Estimates, from a fitted model

For each compound: ML-estimated ionisation energy [eV]; ML-estimated Young's modulus [GPa]; ML-estimated Debye characteristic temperature [K]
AlZnN2, 5.86 251 654
TeI2, 5.75 19.4 113
FeH6C2SeI3, 5.63 14.6 153
H5SnC2OIN6, 6.99 19.5 212
WGaMg5CaN7, 4.62 169 523
Li2CsSb, 2.77 27.6 192
GeSe0.96S0.04, 5.36 46.6 222
AgAsS3, 6.02 26.8 183
PtH6CCl3N, 6.89 16.5 201
ZnH14C4O2N6Cl2, 7.67 19.1 296
Ca3.55Gd0.45Bi3, 3.87 56 184
Ca9Li4Sr4Si6N18, 2.74 155 536
RbLi2As, 2.75 33.7 257
K3P2I9, 5.76 15.2 118
Zn1.55Sn0.45N2, 5.67 180 464
Zn5Si2O9, 8.63 109 441
AsC3FeH9I3, 5.71 15.2 175
H6IrCNCl3, 6.86 18.1 210
Zn1.4Sn0.6N2, 5.67 184 464
Pb2SO, 5.02 53 159
PtLi2Te2C4N4, 6.60 25.0 198
OCl, 8.76 10.8 151
CH5N2SnCl3, 6.83 14.9 200
cuprous fluoride, 6.20 37.5 233
BeNa4P2, 3.70 33.2 332
CuFMgS, 5.38 104 402
CClP, 7.20 10.3 158
H3NI10F5 [P-1], 6.68 12.3 111
BrO2, 8.21 27.9 200
Cu1.9Li0.1SnS3, 5.51 66 283
MgTlSeF, 5.27 56 207